# Machine-learning estimates

formula & space group & method & mean linear thermal expansion at 300 K by r2SCAN [10⁻⁶/K] \\
\hline
TaO2(OH) & P1 & ML-r2SCAN, quasi-harmonic to first order & 6.5 \\
Fe7Ru & Im-3m & ML-r2SCAN, quasi-harmonic to first order & 10.5 \\